Estimated by a model fitted to DFT

When Si on Zr's site next to interstitial Li in monoclinic ZrO2 is calculated with ML-predicted HSE06 (remark: shallow levels aren't counted), the energy of the +1/-1 transition below the conduction band bottom is 0.66 eV.